amorphous Sn0.7Ta0.3O2.15 on Si was studied in ML-r²SCAN with hybrid band edges (remark: a learned potential made the glass; this method failed a lab check), where its electron tunneling barrier equals -0.5 eV.
Within ML-r²SCAN with hybrid band edges, amorphous Hf0.8Si0.2O0.87N0.22 on GaN (remark: a learned potential made the glass; this method failed a lab check) is found to have an electron tunneling barrier of 1.4 eV.